| Crystal | Symmetry | Method | Speed of sound (transverse waves) [km s⁻¹] |
|---|---|---|---|
| PtVNi2 | P4/mmm | ML-DFT-r2SCAN | 2.9 |